Estimated by a model fitted to DFT

* cubic Ni3Ge(100) covered by CaCu5-type YCo5(0001): surrogate r²SCAN+rVV10 work of separation (WoS) 4.55 J/m²
* cubic ScS(100) covered by cubic CoAl(110): surrogate r²SCAN+rVV10 work of separation (WoS) 1.83 J/m²